The numbers that follow are not calculations or measurements: all are machine-learned estimates of what the specified method would give. Some random noise has been added.

If you need the defect-pair binding energy for the P-on-Sb substitution adjacent to a single Ti interstitial in zinc-blende GaSb (remark: all defects neutral), ML-estimated HSE06 gives 0.4 eV.
Based on ML-estimated r2SCAN+rVV10, the relaxed work of separation (cost per unit area of detaching the film, with the impurity on the more favourable face) for an interface holding 6.5 atoms/nm² of C between Co(0001) and MoSi2(001) (molybdenum disilicide structure) (remark: this method has passed no lab check, and failed one on pairs that react) is estimated at 3.6 J/m2.
Within ML-estimated HSE06, the neutral-interstitial binding energy for an interstitial B atom held at a single NV defect in Ge comes to 4.31 eV.
With the ML-estimated HSE06 functional, the defect-pair binding energy for the first-neighbour pair formed by a single Ni interstitial and interstitial O in Ge (Fd-3m) (remark: all defects neutral) works out to 0.5 eV.
The relaxed separation work for the Sn(100)/rock salt-type KCl(001) stack with a sheet density of 1.2e15 B atoms per cm² between the layers (remark: this method failed a lab check: a work of adhesion's change between two substrates), according to ML-estimated r2SCAN+rVV10, is about 0.4 J/m2.
The short answer is that the ML-estimated r2SCAN segregation energy per atom (most stable interface position minus a position inside the semiconductor) for B substituting for Si at the HfGe2/Si(110) interface (remark: an idealized interface) is about -1.16 eV.
For the work of adhesion (energy per area to part the interface into relaxed surfaces, leaving the impurity where the energy is lower) for NiAl(110) on WSi-ended W5Si3-type W5Si3(110) with 3.7 atoms of H per square nanometre where the two meet (remark: not checked against measurements), the ML-estimated r2SCAN value is 2.4 J/m2.
Within the ML-estimated HSE06 approximation, the defect-defect binding energy for substitutional Ni and substitutional P side by side in Si (remark: all defects neutral) takes the value 2.0 eV.
Based on ML-estimated r2SCAN, the segregation energy per dopant atom for Zn on the Si sublattice at the interface that Si(110) forms with TaC (remark: an idealized interface) is estimated at about -1.65 eV.
According to ML-estimated r2SCAN, the segregation energy per dopant atom for the Nb interstitial in the interfacial region of TaNi3 (relaxed from COD 1522612)/Si(001) (remark: an idealized interface) equals about -3.0 eV.
Estimated relaxed separation work (lower of the values for leaving the impurity on the film or on the substrate) for the Sn(100)/calcium hexaboride-type YB6(111) interface after the addition of N impurities at 2.6e14 cm⁻² (remark: not checked against measurements) (ML-estimated r2SCAN): 0.33 J/m².
Entry for the dopant-decorated vacancy SeSbV in Si (Fd-3m) (remark: all defects neutral): ML-estimated HSE06 overall binding energy = 4.33 eV.
